Estimated by a model fitted to DFT

ML-predicted r²SCAN+rVV10 gives an Ag₃PS₄ (010)/Bi₂Se₃ (0001) junction a work of separation W_sep of 0.3 J/m2.
ML-predicted r²SCAN+rVV10 predicts that Fm-3m Cu(111) on Pbcn W2C(111) has a work of separation W_sep of 3.65 J/m2.
ML-predicted r²SCAN+rVV10 predicts that Fddd TiSi2(001) on P6222 NbSi2(0001) has a work of separation W_sep of 4.73 J/m2.
ML-predicted r²SCAN+rVV10 predicts that a NdCd (100)/NaInSe₂ (011̄2) junction (remark: this method failed a lab check: work of separation) has a work of separation W_sep of 2.13 J/m2.
ML-predicted r²SCAN+rVV10 gives an YB₂ (112̄0)/Xe (100) junction (remark: this method failed a lab check: work of separation) a work of separation W_sep of 0.26 J/m2.
ML-predicted r²SCAN+rVV10 gives P4/mmm CoPt(101) on Im-3m K(110) a work of separation W_sep of 1.39 J/m2.
ML-predicted r²SCAN+rVV10 gives a Dy (101̄0)/hexagonal CuAlO₂ (101̄0) junction (remark: this method failed a lab check: work of separation) a work of separation W_sep of 2 J/m2.
ML-predicted r²SCAN+rVV10 predicts that a Ti₂GaC (0001)/Cs₂Se₃ (010) junction (remark: this method failed a lab check: work of separation) has a work of separation W_sep of 1.9 J/m2.
ML-predicted r²SCAN+rVV10 gives a CuGaO₂ (011̄2)/TiO₂ (101) (I4₁/amd) junction a work of separation W_sep of 0.63 J/m2.
ML-predicted r²SCAN+rVV10 gives a KI (110)/Bi₂TeO₅ (100) junction a work of separation W_sep of 0.26 J/m2.
ML-predicted r²SCAN+rVV10 gives a PrCd (111)/Si₂N₂O (110) junction (remark: this method failed a lab check: work of separation) a work of separation W_sep of 2.43 J/m2.
ML-predicted r²SCAN+rVV10 gives a Co (0001) coating on B-terminated aluminium diboride-structured ZrB₂ (0001) (remark: this method has passed no lab check, and failed one on pairs that react) a work of separation W_sep of 5.27 J/m2.
ML-predicted r²SCAN+rVV10 predicts that a PdSb₂ (111)/α-W (100) junction has a work of separation W_sep of 3.69 J/m2.
ML-predicted r²SCAN+rVV10 gives a VIr₃ (110)/AlSb (110) junction (remark: this method failed a lab check: work of separation) a work of separation W_sep of 3.2 J/m2.
ML-predicted r²SCAN+rVV10 predicts that a PbSe (111)/rhombohedral Ga₂O₃ (0001) junction has a work of separation W_sep of 0.91 J/m2.
ML-predicted r²SCAN+rVV10 gives Pm-3n Nb3Pt(110) on P4/nmm LaOF(100) (remark: this method failed a lab check: work of separation) a work of separation W_sep of 1.92 J/m2.